GeTeS(010) surface (Cc) by ML-r²SCAN+rVV10 => surface energy 0.40 J/m2